* diplatinum silicide (112)–scandium trialuminide (111) interface: ML-r2SCAN+rVV10 interfacial separation 2.1 Å